compound; symmetry; theory; result
SrY2O4 (strontium yttrium oxide); Fd-3m; ML-HSE06; estimated lowest direct bandgap 5.42 eV
BaNi2Si2 (barium nickel silicide); I4/mmm; ML-r2SCAN; absorption cross section per particle volume (C_abs/V) for a small sphere immersed in water, 700 to 1350 nm 8.38 μm²/μm³
intermetallic PrBi2Al2; I4/mmm; ML-r2SCAN; unscreened intraband plasma energy 5.23 eV
MgNiMn3O8; R-3m; ML-r2SCAN+U; mean-field ordering temperature 144 K